| Crystal | Symmetry | Method | mh* [m0] |
|---|---|---|---|
| tetragonal Rb₃MnH₈ | I-42m, #121 | ML-r2SCAN | 14.8 |
| hexagonal Pb₂I₃Br | P6₃mc, #186 | ML-r2SCAN+rVV10 | 1.49 |